A fitted model's guesses.

compound  theory  remark  hole Schottky barrier [eV]
FeGe/c-BN (110) Schottky contact  ML-r2SCAN with HSE06 band edges  this method failed a lab check  3.07